Crystal	Method	Density [g/cm³]
amorphous Si68Ti32 oxide	an ML model of a learned potential	2.57